Output of a DFT surrogate for possibly hypothetical materials

Fm-3m CsF(100) on Fm-3m Na2S(110) by ML-r2SCAN+rVV10 with HSE06 band edges → valence band discontinuity ΔE_v (positive if higher in CsF) -3.29 eV
P63/mmc Al5C3N(0001) with a Pmn21 Cu2ZnSiS4(010) overlayer by ML-r2SCAN+rVV10 with HSE06 band edges → valence band discontinuity ΔE_v (positive if higher in Cu2ZnSiS4) -0.71 eV
R-3m GeSb2Te4(0001) with a Pa-3 RuSe2(100) overlayer by ML-r2SCAN+rVV10 with HSE06 band edges → valence band discontinuity ΔE_v (positive if higher in RuSe2) -0.86 eV
I41/amd ZrSiO4(100) with a Fm-3m RbI(100) overlayer by ML-r2SCAN+rVV10 with HSE06 band edges → valence band discontinuity ΔE_v (positive if higher in RbI) 1.97 eV
P-62m CaP(10-10) with a P212121 GeF2(100) overlayer by ML-r2SCAN+rVV10 with HSE06 band edges → valence band discontinuity ΔE_v (positive if higher in GeF2) -2.65 eV
P-3m1 CaMg2As2(10-11) with an I-42d CdSnP2(110) overlayer by ML-r2SCAN+rVV10 with HSE06 band edges → valence band discontinuity ΔE_v (positive if higher in CdSnP2) -0.25 eV
Fm-3m PbS(100) on Fd-3m SrIn2O4(100) by ML-r2SCAN+rVV10 with HSE06 band edges → valence band discontinuity ΔE_v (positive if higher in PbS) 2.73 eV
Pna21 ZnGeN2(120) with an Aem2 Bi2TeO5(100) overlayer by ML-r2SCAN+rVV10 with HSE06 band edges → valence band discontinuity ΔE_v (positive if higher in Bi2TeO5) -0.35 eV